Estimated by a model fitted to DFT

baddeleyite-type HfO<sub>2</sub>, Sn<sub>Hf</sub>-Be<sub>Hf</sub> pair / estimated hybrid DFT (HSE06) (remark: shallow levels aren't counted) / (2-/0) defect level above the top of the valence band: 1.46 eV
4H-SiC, Sn<sub>C</sub>-P<sub>Si</sub> pair / estimated hybrid DFT (HSE06) / E<sub>bind</sub> for P<sub>Si</sub><sup>•</sup> + Sn<sub>C</sub><sup>×</sup> -> (P<sub>Si</sub>–Sn<sub>C</sub>)<sup>•</sup> (energy released on pairing): 0.54 eV